compound, functional, remark, formation energy per atom [eV/atom]
amorphous Ta46Si35Hf19 oxide, ML-r²SCAN+rVV10, a learned potential made the glass, -3.11